## Ba2GeTe2Se2 in P21/m, Cl substitutional on Te (ClTe), growth conditions most conducive to defect formation
ML-r2SCAN+rVV10 with HSE06 band edges results
remark: further charges may be stable
defect formation energy of the +1 charge state for EF at the valence band edge: 0.41 eV

## Cu2GeS3 in Cc, Mg substitutional on Cu (MgCu), growth conditions most conducive to defect formation
ML-r2SCAN with HSE06 band edges results
remark: further charges may be stable
defect formation energy of the +1 charge state for EF at the valence band edge: 0.17 eV